## TiSe5 (space group P-3m1, No. 164)
ML-r²SCAN+rVV10, quasi-harmonic to first order results
mean linear thermal expansion at 300 K by r2SCAN: 19.2 10⁻⁶/K

## Ba2TaVS6 (space group C2/m, No. 12)
ML-r²SCAN, quasi-harmonic to first order results
mean linear thermal expansion at 300 K by r2SCAN: 14.9 10⁻⁶/K